Machine-learning estimates (not simulated directly)

## amorphous As12Ge5Se48S35
an ML model of a learned potential results
mass per unit volume: 3.38 g cm⁻³

## amorphous Ge₁₇S₁₆Si₈Te₅₉
an ML model of a learned potential results
mass per unit volume: 4.60 g cm⁻³

## amorphous As₁₈Ga₁₇S₆₅
an ML model of a learned potential results
mass per unit volume: 2.97 g cm⁻³

## a-Si0.45Y0.36La0.19O1.72
an ML model of a learned potential results
mass per unit volume: 4.29 g cm⁻³